Estimates, from a fitted model

Columns: ML-estimated Debye temperature [kelvin]; ML-estimated thermal conductivity k [W/(m K)]
NNi2As2 | 360, 17.5
GeAs4S7 | 210, 1.44
Al5RbS8 | 300, 1.80
ZrTaHf (Im-3m, no. 229) | 160, 17.1
TaAl0.8Ga0.2Ni2 | 280, 11.1
ZrMnTiTaNb | 280, 14.0
NiLu3 | 180, 2.16
CaSi3Pd | 380, 27.4
Ca3Fe2O6 | 470, 4.66
AgIr2S0.09Te3.91 | 150, 3.47
EuOSe2Tl | 170, 1.01
NiW2YbS8 | 250, 4.52
Pr2Al3Ge6 | 270, 13.4
NdLi2N5O15 | 300, 1.53
C12H4Br1.92Cl0.08I2O2S4 | 180, 1.86
Hf0.92Ta0.08 | 200, 15.2
Ag3Sc7 (P6_3mc, no. 186) | 290, 4.69
Nb0.8Re0.2As (I4_1md, no. 109) | 420, 8.7
FeDyGe | 310, 3.11
Sn2Mn2Yb | 240, 2.90
Ce4Si2Se3O7 | 350, 2.67
Ba0.6Eu0.4Pb3 | 130, 10.3
Be2CaSb2 | 320, 7.3
P0.85C0.15 | 290, 9.6
BaCu2As1.77Sb0.23 | 230, 10.0
SrOCeS2 | 280, 2.00
Pb2S2O7 (Fd-3m, no. 227) | 250, 1.36
Rh1.0476Pd0.0324Ge | 340, 8.5
Ta2V3.56Si0.44 | 350, 10.6
Pr5Sn4 (Pnma) | 210, 1.08
Ag4Dy4Rb2S9 | 230, 0.95
RbAg4S3 (P4/mmm) | 170, 0.68